ML-DFT (r2SCAN) gives Mg3Ti5Ga6Ag4Au2 (space group C2) a worst-axis resistivity scaling figure of merit ρ0 × λ of 67 ×10⁻¹⁶ Ω m².

ML-r2SCAN+rVV10 gives the NaF(110)–Ta(110) interface (remark: this method failed a lab check) a work of adhesion (lesser of the work of separation and twice the metal surface energy) of 0.9 J/m2.

ML-DFT (r2SCAN) gives CaZn2PtGe (space group Imm2) a bulk/shear modulus ratio of 3.5.

ML-DFT (r2SCAN) predicts that Y2Pd7P8 (space group P2/m) has an atomisation energy per atom of 4.6 eV atom⁻¹.